Estimated by a model fitted to DFT

compound & case & method & binding energy of the -2 complex [eV] \\
\hline
baddeleyite-type HfO2 & Fe interstitial with one Cu atom in an interstitial position as its nearest neighbour & ML-HSE06 & 0.52 \\